formula	space group	functional	bulk elastic modulus [GPa]
monoclinic La<sub>5</sub>CoAg	C2/c, monoclinic	ML-PBEsol	36.2
Sn3As	P-3m1	ML-r2SCAN+rVV10	50.8
cubic Pt<sub>3</sub>Y<sub>8</sub>Ag	Pm-3m, cubic	ML-r2SCAN	69
monoclinic Be<sub>2</sub>InSi<sub>2</sub>N<sub>5</sub>	C2, monoclinic	ML-r2SCAN	209
monoclinic Bi<sub>5</sub>S<sub>7</sub>	C2/m, monoclinic	ML-r2SCAN	39.4
orthorhombic Y<sub>2</sub>Pa<sub>9</sub>MnO<sub>12</sub>	Pmma, orthorhombic	ML-r2SCAN	169
orthorhombic Mn<sub>2</sub>Fe<sub>2</sub>Ni<sub>2</sub>GeS<sub>7</sub>	Cmme, orthorhombic	ML-r2SCAN	57
trigonal La<sub>2</sub>Al<sub>6</sub>Sn	P-3m1, trigonal	ML-r2SCAN	70